Estimated by a model fitted to DFT

We ran surrogate HSE06 on substitutional Lu on the Hf sublattice beside substitutional As on the Hf sublattice in ferroelectric orthorhombic HfO2 and found that its binding energy (positive if they attract) (Fermi level at mid-gap) is 0.37 eV.
We ran surrogate HSE06 on one Zn atom in place of a host Si atom directly beside interstitial Be in 4H-SiC [P63mc] and found that its binding energy (positive if they attract) (between neutral defects) is 5.68 eV.
When substitutional Sn on the Al sublattice beside a Ge atom occupying an Al site in w-AlN is calculated with estimated HSE06, the binding energy (positive if they attract) (Ge_Al(+1) + Sn_Al(-1) → Ge_Al–Sn_Al(0)) is 0.68 eV.